Estimated by a model fitted to DFT

When B substituting for Si paired with interstitial Be in 4H-SiC in P63mc is calculated with ML-predicted HSE06 (remark: shallow levels aren't counted), the +1/-1 charge-state transition energy above the VBM is 2.76 eV.
When Cu at a site normally held by Si and interstitial C side by side in α-quartz SiO2 is calculated with ML-HSE06 (remark: shallow levels aren't counted), the thermodynamic charge transition level (-3/-5) from the valence band is 7.45 eV.
We ran ML-HSE06 on a complex of a single Zn atom replacing Zr and a single Zr interstitial at nearest-neighbour separation in monoclinic ZrO2 (remark: shallow levels aren't counted) and found that its position of the +2/0 level above the VBM is 3.74 eV.
When C on N's site next to interstitial Na in wurtzite GaN is calculated with ML-HSE06 (remark: shallow levels aren't counted), the location of ε(+1/0) above the valence band edge is 0.33 eV.
We ran ML-HSE06 on one O atom in an interstitial position immediately neighbouring Sb substituting for Ga in ZB GaAs (remark: shallow levels aren't counted) and found that its thermodynamic charge transition level (+2/+1) from the valence band is 1.28 eV.
When a vacancy on the cerium site beside substitutional nitrogen on the oxygen sublattice in ceria (CeO2) is calculated with surrogate HSE06 (remark: shallow levels aren't counted), the thermodynamic charge transition level (+1/0) from the valence band is 2.14 eV.
We ran surrogate HSE06 on Cl on S's site next to interstitial Ni in sphalerite (ZnS) (remark: shallow levels aren't counted) and found that its (+3/+2) level measured from the valence band maximum is 0.18 eV.
When Mg on Al's site next to interstitial N in wurtzite AlN is calculated with estimated HSE06 (remark: shallow levels aren't counted), the -1/-2 level relative to the VBM is 3.46 eV.
We ran ML-HSE06 on the Sc_Sr substitutional defect and Mn at an interstitial site side by side in tetragonal SrTiO3 in I4/mcm (remark: shallow levels aren't counted) and found that its position of the +3/+2 level above the VBM is 2.23 eV.
When the In_Hf-V_Hf complex in m-HfO2 is calculated with ML-predicted HSE06 (remark: shallow levels aren't counted), the location of ε(0/-1) above the valence band edge is 1.14 eV.
When Ba at a Hf site next to La substituting for Hf in hafnon, HfSiO4 is calculated with surrogate HSE06 (remark: shallow levels aren't counted), the ε(0/-1) − E_V is 0.7 eV.
When I at a N site next to a Si vacancy in β-Si3N4 is calculated with ML-HSE06 (remark: shallow levels aren't counted), the transition level above valence band (-3/-4) is 5.38 eV.
When Ag on Mo's site next to B on Mo's site in molybdenite (MoS2) in P63/mmc is calculated with surrogate HSE06 (remark: shallow levels aren't counted), the 0/-1 thermodynamic level (from VBM) is 0.34 eV.
We ran surrogate HSE06 on interstitial Co beside As at an In site in bixbyite In2O3 (remark: shallow levels aren't counted) and found that its ε(+3/+2) above the valence band maximum is 1.54 eV.
We ran surrogate HSE06 on the Ga_B substitutional defect immediately neighbouring a single Al atom replacing B in h-BN in P63/mmc (remark: shallow levels aren't counted) and found that its 0/-2 level, VBM-referenced is 4.75 eV.
When the Ta_Sc-Ni_i complex in bixbyite Sc2O3 is calculated with ML-estimated HSE06 (remark: shallow levels aren't counted), the transition level above valence band (+3/+2) is 2.73 eV.
When the first-neighbour pair formed by Y occupying one Ge site and In at a site normally held by Ge in quartz-type GeO2 is calculated with ML-predicted HSE06 (remark: shallow levels aren't counted), the transition level above valence band (+1/0) is 1.31 eV.
When interstitial C next to interstitial Fe in α-Al2O3 is calculated with ML-HSE06 (remark: shallow levels aren't counted), the position of the -1/-2 level above the VBM is 6.22 eV.
We ran surrogate HSE06 on the Mg_In substitutional defect and Ga occupying one P site side by side in zinc-blende InP (remark: shallow levels aren't counted) and found that its thermodynamic charge transition level (+3/+1) from the valence band is 0.39 eV.
When an extra, interstitial hydrogen atom beside a cobalt interstitial in C in Fd-3m is calculated with ML-estimated HSE06 (remark: shallow levels aren't counted), the ε(+2/+1) referenced to the valence band edge is 0.02 eV.
We ran surrogate HSE06 on a nearest-neighbor pair of a Cl_i interstitial and B replacing an In atom in CuAu-I ordered InGaAs2 (an ordered alloy) (remark: shallow levels aren't counted) and found that its transition level above valence band (0/-1) is 0.51 eV.
When Ti at a Cd site beside substitutional Re on the Cd sublattice in cubic CdTe is calculated with ML-HSE06 (remark: shallow levels aren't counted), the transition level above valence band (+2/+1) is 0.55 eV.
When a Bi atom occupying a Si site next to a Fe_i interstitial in diamond cubic Si is calculated with estimated HSE06 (remark: shallow levels aren't counted), the thermodynamic +1/0 level above the valence band is 1.05 eV.
We ran ML-predicted HSE06 on the C_i-F_i complex in β-Ga2O3 in C2/m (remark: shallow levels aren't counted) and found that its +2/+1 charge-state transition energy above the VBM is 0.49 eV.
We ran ML-predicted HSE06 on the Ga_Ge-Zn_Ge pair in diamond-cubic Ge (remark: shallow levels aren't counted) and found that its position of the -2/-3 level above the VBM is 0.5 eV.
When F at a site normally held by O with Cl on the O sublattice as its nearest neighbour in cuprite (Cu2O) is calculated with surrogate HSE06 (remark: shallow levels aren't counted), the transition level above valence band (0/-2) is 1.66 eV.
When Ag on Ge's site next to N on Si's site in SiGe, ordered as zinc blende (the real alloy is random) is calculated with ML-predicted HSE06 (remark: shallow levels aren't counted), the transition level above valence band (-1/-2) is 1.03 eV.
We ran ML-estimated HSE06 on a complex of arsenic at an oxygen site and fluorine on the oxygen site in Si2N2O in Cmc21 (remark: shallow levels aren't counted) and found that its +1/0 level relative to the VBM is 2.03 eV.
We ran ML-predicted HSE06 on substitutional bromine on the phosphorus sublattice next to substitutional nitrogen on the phosphorus sublattice in zinc-blende GaP in F-43m (remark: shallow levels aren't counted) and found that its E(+2/+1) − E_VBM is 1.47 eV.
When silver at a titanium site paired with a chlorine atom at an interstitial site in anatase TiO2 is calculated with ML-estimated HSE06 (remark: shallow levels aren't counted), the E(0/-2) − E_VBM is 1.63 eV.
When a nearest-neighbor pair of substitutional zinc on the calcium sublattice and a carbon atom occupying a fluorine site in fluorite CaF2 is calculated with ML-predicted HSE06 (remark: shallow levels aren't counted), the transition level above valence band (+3/+1) is 4.27 eV.
When the nearest-neighbour configuration of Cl at a site normally held by O and Ga at a site normally held by Sn in rutile SnO2 in P42/mnm is calculated with surrogate HSE06 (remark: shallow levels aren't counted), the E(+3/+1) − E_VBM is 0.17 eV.